Machine-learning estimates for materials that may not exist (not first-principles results):

formula	method	remark	n-SBH [eV]
YB12(110) [Fm-3m] on a 4H SiC(10-10) substrate	ML-r²SCAN+rVV10 with HSE06 band edges	this method failed a lab check	1.6
I41/amd Zr9S2(001) on Pm-3m SrTiO3(100)	ML-r²SCAN+rVV10 with HSE06 band edges	this method failed a lab check	0.2
PtCoO2(11-20) [R-3m] on a CuInS2(101) [I-42d] substrate	ML-r²SCAN+rVV10 with HSE06 band edges	this method failed a lab check	0.4
P63/mmc AuSn(10-10) on C2/m AlWO4(20-1)	ML-r²SCAN+rVV10 with HSE06 band edges	this method failed a lab check	0.3